These calculated values have been blurred a little, so none is exact

- diamond-cubic C, indium–vacancy pair moving on the carbon sublattice, q=-2, unpaired electrons: 1: approximate r²SCAN (remark: r2SCAN's barrier changed by -0.86 eV from the smaller supercell to the larger, so it may not be converged in the cell's size) energy barrier for three-dimensional migration 10.15 eV